The following values are all machine-learning estimates of the named functional's results, rather than calculations or measurements. Some random noise has been added.

For the relaxed interfacial work of separation for Cu(001) deposited over 1/2 ML of Cr on MgF2(110) (rutile structure) (remark: this method failed a lab check: a work of adhesion's change between two substrates), the estimated r2SCAN+rVV10 value is about 0.9 J/m2.
The interfacial work of separation (both surfaces relaxed, impurity retained by the one that binds it more strongly) that estimated r2SCAN assigns to Au(111) on Sr-ended SrHfO3(101) (orthorhombic perovskite structure) with 1.1e15 Cl atoms per square centimetre where the two meet (remark: not checked against measurements) is about 0.9 J/m².
System: Rh(111) on Hf-ended SrHfO3(101) (orthorhombic perovskite structure) with 9.0e14 Zr atoms per square centimetre trapped beneath the film (remark: this method failed a lab check: a work of adhesion's change between two substrates); functional: estimated r2SCAN+rVV10; relaxed interfacial work of separation: about 2.1 J/m².
The film-substrate work of separation (including relaxation, with the impurity remaining on the surface where it is more stable) obtained with estimated r2SCAN for the Sn(100)/GaN(10-10) (wurtzite structure) interface after the addition of 7.0e14 B atoms per square centimetre (remark: not checked against measurements) is 1.1 J/m².
For a system consisting of the Nb(110)/TiN(110) (rock salt structure) interface after the addition of F at 6.8 atoms per nm² (remark: not checked against measurements), the estimated r2SCAN relaxed work of separation (impurity left on the energetically preferred surface) is 1.6 J/m².
The estimated r2SCAN+rVV10 prediction for the relaxed interfacial work of separation of Au(111)/B-ended aluminium diboride-type TiB2(0001) with 1.3e15 F atoms per square centimetre between film and substrate (remark: this method has passed no lab check, and failed one on pairs that react) is about 0.5 J/m2.
Checked the estimated r2SCAN work of adhesion (energy per area to part the interface into relaxed surfaces, leaving the impurity where the energy is lower) for Y(0001) on HfC(001) (rock salt structure) with B at 0.89 monolayer coverage where the two meet (remark: not checked against measurements) and got 2.65 J/m².
For the Ru(0001)/baddeleyite-type HfO2(111) interface after the addition of 8.2e14 O atoms per square centimetre (remark: not checked against measurements), we find the estimated r2SCAN relaxed work of separation (cost per unit area of detaching the film, with the impurity on the more favourable face) to be 0.8 J/m2.
Based on estimated r2SCAN+rVV10, the relaxed separation work (lower of the values for leaving the impurity on the film or on the substrate) for Au(001) in contact with rock salt-type TiN(001) across an interface containing an amount of H equivalent to 1/2 ML (remark: this method has passed no lab check, and failed one on pairs that react) is estimated at 1.25 J/m2.
For Au(111) deposited over 10.8 atoms of Cl per square nanometre on CeO2(110) (fluorite structure) (remark: not checked against measurements), the interfacial work of separation (both surfaces relaxed, impurity retained by the one that binds it more strongly) expected from estimated r2SCAN is 0.6 J/m².
The work of separation for a layer of Pb(111) on a substrate of Nb-ended aluminium diboride-type NbB2(0001) with F at a coverage of 0.71 ML sandwiched between them (remark: this method has passed no lab check, and failed one on pairs that react), according to estimated r2SCAN+rVV10, is about 1.2 J/m2.
Note on the Mo(110)/La2SiO5(100) (X1 oxyorthosilicate structure) interface after the addition of Cl at 0.87 monolayer coverage (remark: this method failed a lab check: a work of adhesion's change between two substrates): relaxed separation work with estimated r2SCAN+rVV10 is about 1.0 J/m2.
With the estimated r2SCAN+rVV10 functional, the impurity-modified work of separation for an interface holding an amount of O equivalent to 0.40 ML between Pt(111) and delafossite-type PdCoO2(01-12) (remark: this method has passed no lab check, and failed one on pairs that react) works out to 1.6 J/m2.
Result for In(101) deposited over H at 0.38 monolayer coverage on polar orthorhombic hafnia-type HfO2(100) (remark: this method failed a lab check: a work of adhesion's change between two substrates), estimated r2SCAN+rVV10 level, work of separation: 0.7 J/m2.
The work of separation (relaxed, with the impurity staying on whichever surface gives the lower energy) for the Cu(111)/B-ended aluminium diboride-type ZrB2(0001) stack with an amount of Cr equivalent to 0.58 ML between the layers (remark: this method has passed no lab check, and failed one on pairs that react), according to estimated r2SCAN+rVV10, is 4.4 J/m².
System: the Ag(111)/Mo-ended Mo3Si(001) (A15 structure) interface with a sheet density of 4.2e14 S atoms per cm² (remark: not checked against measurements); functional: estimated r2SCAN; work of separation after relaxation: about 0.59 J/m2.
Density functional theory with estimated r2SCAN puts the relaxed separation work for a film of K(110) on rock salt-type TiC(110) with 1.17 ML of H at the interface (remark: not checked against measurements) at 0.8 J/m².
With estimated r2SCAN, the relaxed work of separation (impurity left on the energetically preferred surface) for the interface between Nb(110) and Ta2C(01-11) (anti-CdI2 structure) containing F impurities at 4.6e14 cm⁻² (remark: not checked against measurements) is 1.7 J/m².
